# Predictions of a model fitted to DFT for real and hypothetical materials (not simulated directly)

Calculations on LuRb3As2 (space group Ibam) with ML-r2SCAN+rVV10 shifted to the HSE06 gap yield a predicted energy difference ΔE (absorption onset minus band gap) of 0.73 eV.

Calculations on NiAg2Cl4 (space group Cmmm) with ML-r2SCAN+U+rVV10 shifted to the HSE06 gap yield a predicted energy difference ΔE (absorption onset minus band gap) of 0.41 eV.

With ML-r2SCAN+rVV10 shifted to the HSE06 gap, we obtain for Hf3H7N3O4S (space group P21/c) a predicted energy difference ΔE (absorption onset minus band gap) of 0.19 eV.

Calculations on PuBi2Li3Se6 (space group C2/m) with ML-r2SCAN shifted to the HSE06 gap yield a predicted energy difference ΔE (absorption onset minus band gap) of 0.42 eV.

Calculations on Bi5Ca3Rb9 (space group P1) with ML-r2SCAN shifted to the HSE06 gap + spin-orbit coupling yield a predicted energy difference ΔE (absorption onset minus band gap) of 0.32 eV.

Calculations on Na2SrNiP2O8 (space group P21/c) with ML-r2SCAN+U shifted to the HSE06 gap yield a predicted energy difference ΔE (absorption onset minus band gap) of 0.11 eV.

Calculations on KCO2N4 (space group C2/c) with ML-r2SCAN shifted to the HSE06 gap yield a predicted energy difference ΔE (absorption onset minus band gap) of 0.02 eV.

Calculations on GeOTe (space group P21/c) with ML-r2SCAN+rVV10 shifted to the HSE06 gap yield a predicted energy difference ΔE (absorption onset minus band gap) of 0.46 eV.